Estimates, from a fitted model

For each compound: ML-estimated fundamental band gap [eV]; ML-estimated high-frequency relative permittivity; ML-estimated Debye temperature [K]; ML-estimated bulk modulus B [GPa]; ML-estimated hardness [GPa]
Nb1 Se3 Tl1 = 0.55 12 164 34.1 1.26
Ba1 In1 Se1 = 1.13 7.4 179 35.6 1.58
AgGa0.6In0.4O2 = 2.28 4.9 331 152 5.5
C1 Cu1 Li3 O7 P1 (P21/m) = 3.58 2.6 484 56 4.23
Be1 Ga2 Se4 = 2.96 6.4 291 54 3.85
P0.5Ta0.5Se2 = 1.20 10 177 27.8 2.15
Ba2As1.85Sb0.15S5 = 2.10 5.5 216 27.9 1.23
Cs0.18Rb0.82SnI3 = 1.56 5.6 115 12.9 0.462
Ba0.75Eu0.25Cu2GeSe4 = 1.85 7.7 222 46.8 2.53
Ca0.9Sn0.1Se = 2.99 5.7 297 52 2.33
Ge0.2Pb0.8Te0.1Se0.9 = 0.39 21 170 42.1 0.79
Tl2Cu0.98Ag0.02C2O6 (P21/c) = 2.52 3.7 222 35.1 2.44
Eu2ZnSi2S6O = 2.60 4.5 290 53 3.15
HgS0.9N0.1O4 = 3.96 3.2 236 65 1.80
NaCa3Sn2O6 (C2/c) = 3.23 4.3 373 71 5.4
Ga2HgTe4 (I-4) = 1.31 10 178 32.4 1.69